At the ML-HSE06 level, K3BaNa2S6 [P2_1] shows a predicted bandgap of 2.09 eV.
At the ML-HSE06 level, CaSbSe [I4/mmm] shows a predicted bandgap of 0.00 eV.
According to ML-HSE06+D3, Tl2MgSe2 [R-3m] has a predicted bandgap of 0.60 eV.
At the ML-HSE06 level, SnTa2N4 [Fd-3m] shows a predicted bandgap of 0.00 eV.
According to ML-HSE06, Cs2KYAs2 [Ibam] has a predicted bandgap of 1.76 eV.
At the ML-HSE06 level, RbKAgSeCl [P63mc] shows a predicted bandgap of 1.60 eV.
At the ML-HSE06 level, CaCuMgVSe4 [P2_1/m] shows a predicted bandgap of 0.64 eV.
At the ML-HSE06 level, Ni8P3 [R-3c] shows a predicted bandgap of 0.00 eV.
According to ML-HSE06, Rb3HgPt6S10 [R-3m] has a predicted bandgap of 1.84 eV.
At the ML-GW (G₀W₀@HSE06) level, Co3MnTe4 [P-43m] shows a predicted bandgap of 1.29 eV.
At the ML-HSE06 level, Pb3SnO8 [Cmmm] shows a predicted bandgap of 0.51 eV.
At the ML-HSE06 level, Ag3(PF6)F2 [C222] shows a predicted bandgap of 3.31 eV.
At the ML-HSE06 level, Ba8RhZn2 [C2/m] shows a predicted bandgap of 0.00 eV.
At the ML-HSE06 level, Y2O2Se [I4/mmm] shows a predicted bandgap of 3.02 eV.
At the ML-HSE06 level, Mg2MnSnO6 [R3] shows a predicted bandgap of 3.58 eV.
At the ML-DD-r²SCANH with spin-orbit coupling level, NaAuHfO3 [C2/m] shows a predicted bandgap of 3.69 eV.